Surrogate-model predictions

We ran ML-r2SCAN+rVV10 on MgAu(110) on a NaInS2(10-14) substrate (remark: this method failed a lab check: work of separation) and found that its work of separation W_sep is 0.75 J/m2.

When Si(111) on an InGaO3(10-12) substrate is calculated with ML-r2SCAN+rVV10, the work of separation W_sep is 2.42 J/m2.

When Ti(10-10) on a Ni(110) substrate is calculated with ML-r2SCAN+rVV10, the work of separation W_sep is 5.68 J/m2.

We ran ML-r2SCAN+rVV10 on tetragonal YSi2(001) on a Ti2C(100) substrate and found that its work of separation W_sep is 2.94 J/m2.

When RbO(011) on a FeAs2(010) substrate is calculated with ML-r2SCAN+rVV10, the work of separation W_sep is 0.37 J/m2.

We ran ML-r2SCAN+rVV10 on ScPt(110) on a ScAuSn(110) substrate (remark: this method failed a lab check: work of separation) and found that its work of separation W_sep is 2.65 J/m2.

We ran ML-r2SCAN+rVV10 on NdGa2(10-12) on a GaS(0001) substrate (remark: this method failed a lab check: work of separation) and found that its work of separation W_sep is 0.77 J/m2.

When Pd(001) on Bi2O3(010) (bismite structure) is calculated with ML-r2SCAN+rVV10 (remark: this method failed a lab check: a work of adhesion's change between two substrates), the work of separation W_sep is 1.11 J/m2.